Estimated by a model fitted to DFT

Calculations on Bi on a lattice site adjacent to an interstitial Cu atom in diamond-cubic Ge [No. 227] with estimated HSE06 yield a binding energy (positive if they attract) (Bi_Ge(+1) + Cu_i(+1) → Bi_Ge–Cu_i(+2)) of -0.32 eV.